Surrogate-model predictions

crystal	case	method	pair binding energy (positive = bound) for (H(i)-K(i))^{0} formed from H(i)^{-} + K(i)^{+} [eV]
alpha-quartz SiO2	complex of interstitial hydrogen and interstitial potassium	ML-HSE06	1.84